About these data: all values are estimated by a machine-learned model of the named method and are neither calculated nor measured. Some random noise has been added.

Here the bulk-to-interface transfer energy (dopant energy at the best interface site minus that in the semiconductor) for an interstitial N atom in the interfacial region of amorphous Al0.6Nd0.4O1.5/Si(001) (remark: an idealized interface; a learned potential made the glass) is given by estimated r2SCAN meta-GGA as -2.09 eV.
With the estimated r2SCAN+rVV10 functional, the relaxed separation energy per unit area for the Pd(001)-on-SrMoO3(110) (cubic perovskite type) interface carrying Al at a coverage of 3/4 ML (remark: this method has passed no lab check, and failed one on pairs that react) works out to 2.5 J/m^2.
Method: estimated HSE06 hybrid DFT; property: pairing energy (energy released on pairing) for neutral pair from neutral constituents; structure: O on P's site next to interstitial Na in zinc-blende InP (F-43m); value: about 0.6 eV.
Within estimated r2SCAN meta-GGA, the work of separation after relaxation for the Cr(110)/NaF(001) (rock salt type) stack with a sheet density of 1.6e14 S atoms per cm² between the layers (remark: not checked against measurements) comes to about 0.1 J/m^2.
In the estimated r2SCAN meta-GGA description of Ag(001) on ZrO2(001) (tetragonal zirconia structure) with 1.2e15 atoms/cm² of F where the two meet (remark: not checked against measurements), the relaxed film-substrate work of separation is about 1.1 J/m^2.
According to estimated HSE06 hybrid DFT, the pair binding energy for neutral pair from neutral constituents (positive if bound) for the Te_Ge-Na_i associate in α-Ge equals 0.2 eV.
The entry for ScIr on SiGe(110) with a single C atom replacing Si at the interface (remark: an idealized interface) records the estimated r2SCAN meta-GGA energy of segregation (dopant at the optimal interface site minus dopant in the semiconductor) as about -0.7 eV.
System: the vacancy–bromine complex (V_{Ge}–Br_{Ge}) in zinc-blende SiGe (F-43m, ordered alloy); functional: estimated HSE06 hybrid DFT; pairing energy (neutral defects, energy released on pairing): 2.9 eV.
For Hf on Ge's site next to In on Ge's site in diamond-cubic Ge (Fd-3m), we find the estimated HSE06 hybrid DFT binding energy (positive if they attract) (between neutral defects) to be 0.1 eV.
The short answer is that the estimated HSE06 hybrid DFT pair binding energy (energy of the isolated neutral defects minus that of the neutral pair) for a pair of adjacent defects in ML WS2 comprising a single Cr atom replacing W and vanadium on the W sublattice is about 1.0 eV.
With exchange and correlation described by estimated HSE06 hybrid DFT, the defect-defect binding energy for the V_Mo defect as a nearest neighbour of substitutional Se on the Mo site in ML MoTe2 (remark: all defects neutral) is about 0.90 eV.
Checked the estimated r2SCAN meta-GGA best-site segregation energy (interface minus semiconductor interior) for one Bi atom in place of a host Si atom located at the SiGe(001)/AuGa (relaxed from COD 9008926) boundary (remark: an idealized interface) and got -1.7 eV.
For the Ni(111)/AlF3(11-20) (rhombohedral trifluoride type) junction incorporating a sheet density of 7.2e14 Zr atoms per cm² (remark: not checked against measurements), the estimated r2SCAN meta-GGA relaxed film-substrate work of separation is 1.1 J/m^2.
